Machine-learning estimates for possibly hypothetical materials.

[ML-r2SCAN with HSE06 band edges] ScRh/GaN (10-10) Schottky junction (remark: this method failed a lab check): Schottky barrier Φn = 0.63 eV
[ML-r2SCAN with HSE06 band edges] Zr2Si/H-terminated diamond (001) Schottky junction (remark: this method failed a lab check): Schottky barrier Φn = 4.40 eV
[ML-r2SCAN with HSE06 band edges] PtTe2/F-terminated diamond (001) Schottky junction (remark: this method failed a lab check): Schottky barrier Φn = 1.39 eV
[ML-r2SCAN with HSE06 band edges] MnSi/InGaP2 (001) Schottky junction (remark: this method failed a lab check): Schottky barrier Φn = 0.81 eV
[ML-r2SCAN with HSE06 band edges] Nb3Pb on c-BN(001) (remark: this method failed a lab check): Schottky barrier Φn = 3.49 eV
[ML-r2SCAN with HSE06 band edges] Ru2B3 on Si(111) (remark: this method failed a lab check): Schottky barrier Φn = 0.56 eV
[ML-r2SCAN with HSE06 band edges] ScIr2/β-Ga2O3 (100) Schottky junction (remark: this method failed a lab check): Schottky barrier Φn = 0.25 eV
[ML-r2SCAN with HSE06 band edges] ZrGa2/InGaP2 (001) Schottky junction (remark: this method failed a lab check): Schottky barrier Φn = 0.73 eV